ML estimates for materials that may not exist:

Q: What does ML-r²SCAN give for B51Fe39P10 glass (remark: a learned potential made the glass; the modulus is about 15% above a fully relaxed glass's)?
A: The modulus of elasticity is 212 GPa.

Q: What does ML-r²SCAN give for Al1 La3 O6 [Cmc21]?
A: The modulus of rigidity is 49 GPa.

Q: What does ML-r2SCAN+D3 give for amorphous As35Se20Te45 (remark: a learned potential made the glass)?
A: The per-atom formation energy is 0.08 eV atom⁻¹.

Task: estimate the ML-r2SCAN+rVV10 result for the calcium fluoride (100) surface [C2/m].
Answer: γ_surf 0.48 J m-2

Task: estimate the ML-r²SCAN result for the (010) surface of HfCoCu [Cmcm].
Answer: γ_surf 2.05 J m-2

Q: What does ML-r²SCAN give for Al2 N4 Si1 Zn1 [Pmn21] (T/K = 300)?
A: The isotopically pure lattice thermal conductivity is 73 W/(m·K).

Q: What does ML-r²SCAN give for the Co1 Pt1 Rh2 (111) surface [P4/mmm]?
A: The work function φ is 5.10 eV.

Q: What does ML-r2SCAN+rVV10 with HSE06 band edges give for interstitial Sb in Ca3 Sb4 Y2 [P41212] (remark: further charges may be stable)?
A: The (+/0) thermodynamic transition level above the valence band edge is 0.24 eV.